ML-r²SCAN+U gives Ba2TiO4 in Pnma (absolute temperature 300 K) a v_median of heat-carrying phonons of 2.15 km s⁻¹.
ML-r2SCAN gives K2As2N7 in C2/c (at 300 K) a v_median of heat-carrying phonons of 2.08 km s⁻¹.
ML-r2SCAN predicts that SrNbSbO6 in P-31c (at 300 K) has a v_median of heat-carrying phonons of 2.71 km s⁻¹.
ML-r2SCAN predicts that Zn3CdH2O5 in P-3m1 (at 300 K) has a v_median of heat-carrying phonons of 2.42 km s⁻¹.